- La2Hf2O7 (Fd-3m): ML-PBEsol+U birefringence 0.000
- HgCsBr$_{2}$F (#5): ML-r2SCAN+rVV10 hole density of states mass 2.24 m_e